Approximate values from a learned model for real and hypothetical materials

We ran ML-DFT-PBEsol on CoNSr (P42/mmc) and found that its electron-phonon resistivity at 300 K is 16.0 uOhm cm.
We ran ML-DFT-r2SCAN on MgNb4Pt5 (P4/mmm) and found that its electron-phonon resistivity at 300 K is 12.2 uOhm cm.
When Pd3CuSi4 (Pm) is calculated with ML-DFT-r2SCAN, the electron-phonon resistivity at 300 K is 17.1 uOhm cm.
When NaFe (Pm-3m) is calculated with ML-DFT-r2SCAN, the electron-phonon resistivity at 300 K is 24.9 uOhm cm.
We ran ML-DFT-r2SCAN on P4Ru3 (I-43m) and found that its electron-phonon resistivity at 300 K is 101 uOhm cm.
When Al12AuZn3 (Pmmm) is calculated with ML-PBEsol+SOC, the electron-phonon resistivity at 300 K is 7.2 uOhm cm.
When BCMn2Zr (Cmcm) is calculated with ML-DFT-r2SCAN, the electron-phonon resistivity at 300 K is 48 uOhm cm.
When Al2Au5Ge3Ru6Zn2 (P4/mmm) is calculated with ML-DFT-PBEsol, the electron-phonon resistivity at 300 K is 15.1 uOhm cm.
When CaGaNZr2 (R-3m) is calculated with ML-DFT-r2SCAN, the electron-phonon resistivity at 300 K is 42.2 uOhm cm.
We ran ML-DFT-r2SCAN on SmCu2Sn2 (P4/nmm) and found that its electron-phonon resistivity at 300 K is 18.2 uOhm cm.
We ran ML-DFT-r2SCAN on CoGaGe2 (Cmcm) and found that its electron-phonon resistivity at 300 K is 36.1 uOhm cm.
We ran ML-DFT-r2SCAN on O4PrTh3 (Cmmm) and found that its electron-phonon resistivity at 300 K is 29.4 uOhm cm.
We ran ML-DFT-r2SCAN on N2OsTc3 (Pna21) and found that its electron-phonon resistivity at 300 K is 22.7 uOhm cm.
When Au5Ba5Nb2Pd3 (R3m) is calculated with ML-DFT-r2SCAN, the electron-phonon resistivity at 300 K is 112 uOhm cm.
When TiTa2Cu (P-421m) is calculated with ML-DFT-r2SCAN, the electron-phonon resistivity at 300 K is 73 uOhm cm.
When SnTe3Y4 (Cmmm) is calculated with ML-DFT-r2SCAN, the electron-phonon resistivity at 300 K is 28.2 uOhm cm.
When AlSi2Ti4 (Cmcm) is calculated with ML-DFT-r2SCAN, the electron-phonon resistivity at 300 K is 47 uOhm cm.
When AlCaPd (Pnma) is calculated with ML-DFT-PBEsol, the electron-phonon resistivity at 300 K is 17.7 uOhm cm.
When Sc3AgAl (Cmcm) is calculated with ML-DFT-r2SCAN, the electron-phonon resistivity at 300 K is 64 uOhm cm.
We ran ML-DFT-PBEsol on C8Mo15Y (P1) and found that its electron-phonon resistivity at 300 K is 75 uOhm cm.
When As6BaCoK4Mn3 (I-4m2) is calculated with ML-DFT-r2SCAN, the electron-phonon resistivity at 300 K is 90 uOhm cm.
We ran ML-DFT-r2SCAN on Cu2Mn5Y4 (P2/m) and found that its electron-phonon resistivity at 300 K is 106 uOhm cm.
When BaCa2Cu2Ge2 (Immm) is calculated with ML-DFT-r2SCAN, the electron-phonon resistivity at 300 K is 67 uOhm cm.
When NNd5Se4 (R-3m) is calculated with ML-DFT-r2SCAN, the electron-phonon resistivity at 300 K is 50 uOhm cm.